Machine-learning estimates, not calculations

Crystal  Space group  Case  Method  Remark  Result
baddeleyite-type hafnium oxide  -  Mg_Hf–Cu_Hf  ML-predicted HSE06  shallow levels aren't counted  charge-state transition level (0/1-) referenced to the VBM 0.89 eV
carbon  Fd-3m, No. 227  Ni_i–As_C  ML-estimated HSE06  shallow levels aren't counted  charge-state transition level (1+/0) referenced to the VBM 2.64 eV
baddeleyite (zirconia)  -  Cl_O–Cd_Zr  estimated HSE06  shallow levels aren't counted  charge-state transition level (1+/1-) referenced to the VBM 1.12 eV
zincite (zinc oxide)  -  Hf_Zn–Ag_Zn  ML-predicted HSE06  shallow levels aren't counted  charge-state transition level (2+/1+) referenced to the VBM 0.33 eV
zinc-blende indium phosphide  F-43m, No. 216  Li_In–As_In  ML-predicted HSE06  shallow levels aren't counted  charge-state transition level (0/1-) referenced to the VBM 1.15 eV
zinc-blende gallium arsenide  F-43m, No. 216  N_As–Mo_Ga  ML-estimated HSE06  shallow levels aren't counted  charge-state transition level (1+/0) referenced to the VBM 0.72 eV
α-quartz silica  -  Fe_i–C_O  ML-estimated HSE06  shallow levels aren't counted  charge-state transition level (0/1-) referenced to the VBM 5.63 eV
rutile tin dioxide  -  O_i–Cu_Sn  estimated HSE06  shallow levels aren't counted  charge-state transition level (2-/3-) referenced to the VBM 2.69 eV
2H-aluminum nitride  -  Cl_i–Y_Al  surrogate HSE06  shallow levels aren't counted  charge-state transition level (0/1-) referenced to the VBM 3.17 eV
cubic boron arsenide  F-43m, No. 216  F_i–Sc_B  ML-HSE06  shallow levels aren't counted  charge-state transition level (1+/1-) referenced to the VBM 0.47 eV
C-type yttrium oxide  -  N_O–Cu_Y  ML-HSE06  shallow levels aren't counted  charge-state transition level (2+/1+) referenced to the VBM 1.99 eV
periclase (magnesium oxide)  -  B_Mg–Ag_Mg  ML-predicted HSE06  shallow levels aren't counted  charge-state transition level (1+/0) referenced to the VBM 1.94 eV
diamond-cubic Ge  Fd-3m  W on Ge's site next to a vacancy of Ge  surrogate HSE06  shallow levels aren't counted  charge-state transition level (0/1-) referenced to the VBM 0.21 eV
tungstenite (tungsten disulfide)  P63/mmc, No. 194  In_W–Ba_W  estimated HSE06  shallow levels aren't counted  charge-state transition level (2-/3-) referenced to the VBM 1.25 eV
zinc-blende ZnS  -  Na_Zn–Ag_Zn  surrogate HSE06  shallow levels aren't counted  charge-state transition level (0/1-) referenced to the VBM 0.37 eV
zirconium silicate  I41/amd, No. 141  Na_Si–Mg_Zr  surrogate HSE06  shallow levels aren't counted  charge-state transition level (3-/4-) referenced to the VBM 3.22 eV
wurtzite gallium nitride  -  S_N–Nb_Ga  surrogate HSE06  shallow levels aren't counted  charge-state transition level (2+/1+) referenced to the VBM 1.89 eV
cubic Sc2O3  Ia-3  vacancy of O next to interstitial Na  ML-HSE06  shallow levels aren't counted  charge-state transition level (3+/2+) referenced to the VBM 3.23 eV
beta-silicon nitride  P63/m, No. 176  Be_Si–B_Si  ML-estimated HSE06  shallow levels aren't counted  charge-state transition level (0/1-) referenced to the VBM 0.73 eV
4H-silicon carbide  -  Be_i–Ag_Si  ML-predicted HSE06  shallow levels aren't counted  charge-state transition level (0/1-) referenced to the VBM 1.74 eV
zinc-blende ZnSe  -  La_Zn–Hf_Zn  estimated HSE06  shallow levels aren't counted  charge-state transition level (2+/1+) referenced to the VBM 1.73 eV
2H-tungsten diselenide  P63/mmc, No. 194  Zr_W–Mg_W  estimated HSE06  shallow levels aren't counted  charge-state transition level (1-/2-) referenced to the VBM 0.73 eV
ceria (CeO2)  Fm-3m  Sc on Ce's site next to a vacancy of Ce  ML-estimated HSE06  shallow levels aren't counted  charge-state transition level (3-/5-) referenced to the VBM 1.85 eV
CuAu-I ordered As2GaIn  P-4m2, No. 115  Mn_i–C_i, long-range-ordered alloy  ML-estimated HSE06  shallow levels aren't counted  charge-state transition level (2+/1+) referenced to the VBM 0.05 eV
c-silicon  -  Si_i–Co_i  surrogate HSE06  shallow levels aren't counted  charge-state transition level (1+/0) referenced to the VBM 0.56 eV
quartz-type germanium dioxide  -  Y_Ge–Mg_Ge  estimated HSE06  shallow levels aren't counted  charge-state transition level (0/1-) referenced to the VBM 2.35 eV
HZO  Pc, No. 7  Ga_Hf–Ca_Hf, long-range-ordered alloy  ML-estimated HSE06  shallow levels aren't counted  charge-state transition level (1+/0) referenced to the VBM 0.72 eV
hafnon (hafnium silicate)  -  vanadium interstitial adjacent to Ag incorporated on the Hf sublattice  ML-HSE06  shallow levels aren't counted  charge-state transition level (2-/3-) referenced to the VBM 6.37 eV
bixbyite indium oxide  -  Si_In–S_O  ML-estimated HSE06  shallow levels aren't counted  charge-state transition level (5+/3+) referenced to the VBM 0.81 eV
sinoite (disilicon dinitride oxide)  -  Zr_Si–N_O  ML-predicted HSE06  shallow levels aren't counted  charge-state transition level (1-/3-) referenced to the VBM 6.26 eV
2H-MoS2  P63/mmc  Ge on Mo's site next to P on S's site  estimated HSE06  shallow levels aren't counted  charge-state transition level (1-/2-) referenced to the VBM 0.86 eV
zinc-blende GaSb  F-43m  Ga on Sb's site next to Y on Ga's site  ML-HSE06  shallow levels aren't counted  charge-state transition level (1-/2-) referenced to the VBM 0.35 eV